Rough figures, taken from calculations and perturbed at random.

The approximate hybrid DFT (HSE06) metastable (2+/1+) double donor level below the conduction band for the complex formed by a fluorine dopant on an oxygen site and a fluorine dopant on an oxygen site in rutile (titanium dioxide) (remark: sensitive to the host's soft mode) is 0.7 eV.
For reference, the approximate hybrid DFT (HSE06) metastable (2−/3−) triple acceptor level below the conduction band for the complex formed by a vacancy on the oxygen sublattice and an yttrium dopant on a hafnium site in ferroelectric orthorhombic hafnia is 0.68 eV.
Question: For F on O's site next to Y on Sn's site in alpha-SnO (P4/nmm) (remark: F_O–Y_Sn(+2) has rearranged away from the named sites), what is the metastable (2+/1+) double donor level below the conduction band in approximate hybrid DFT (HSE06)? Answer: about 0.48 eV.
In approximate hybrid DFT (HSE06), the metastable (0/1−) acceptor level below the conduction band associated with the complex formed by a vacancy on the hafnium sublattice and a phosphorus dopant on a silicon site in zircon-type hafnium silicate (remark: P_Si–v_Hf can rearrange into a lower defect) is 6.07 eV.
For reference, the approximate hybrid DFT (HSE06) metastable (5+/4+) transition level below the conduction band for the complex formed by a vacancy on the oxygen sublattice and a nitrogen dopant on an oxygen site in ordered Hf0.5Zr0.5O2 (Pc, No. 7, ordered mixed crystal) (remark: N_O–v_O(+5) may not be converged; a level of N_O–v_O may be missing) is 4.43 eV.
The approximate hybrid DFT (HSE06) functional places the metastable (5+/4+) transition level below the conduction band for the complex formed by an interstitial lithium atom and a nitrogen dopant on an oxygen site in monoclinic hafnia (P21/c, No. 14) (remark: N_O–Li_i(+5) may not be converged) at 4.22 eV.
The value we adopt for the approximate hybrid DFT (HSE06) metastable (2+/1+) double donor level below the conduction band of the complex formed by a vacancy on the arsenic sublattice and a beryllium dopant on a gallium site in cubic gallium arsenide is about 0.9 eV.
Question: For the complex formed by an interstitial hydrogen atom and a nitrogen dopant on an oxygen site in hexagonal lanthana (P-3m1, No. 164) (remark: N_O–H_i(+5) may not be converged), what is the metastable (5+/4+) transition level below the conduction band in approximate hybrid DFT (HSE06)? Answer: 3.42 eV.
Next is the complex formed by a vacancy on the gallium sublattice and a nitrogen dopant on an oxygen site in monoclinic gallium(III) oxide (remark: N_O–v_Ga(+1) can rearrange into a lower defect; N_O–v_Ga can rearrange into a lower defect), where approximate hybrid DFT (HSE06) puts the metastable (2+/1+) double donor level below the conduction band at about 2.58 eV.
The approximate hybrid DFT (HSE06) data give the metastable (0/1−) acceptor level below the conduction band for the complex formed by interstitial oxygen and a hafnium dopant on an indium site in bixbyite indium(III) oxide as 0.60 eV.
With exchange and correlation described by approximate hybrid DFT (HSE06), the metastable (2+/1+) double donor level below the conduction band for the complex formed by a fluorine dopant on an oxygen site and a fluorine dopant on an oxygen site in hafnium silicate (I41/amd, No. 141) is 0.99 eV.
When the complex formed by a phosphorus dopant on a silicon site and a phosphorus dopant on a silicon site in zircon-type ZrSiO4 is treated with approximate hybrid DFT (HSE06), the metastable (2−/3−) triple acceptor level below the conduction band is 0.58 eV.
The metastable (1+/0) donor level below the conduction band obtained with approximate hybrid DFT (HSE06) for an interstitial copper atom in α-aluminum oxide (R-3c, No. 167) is 0.41 eV.
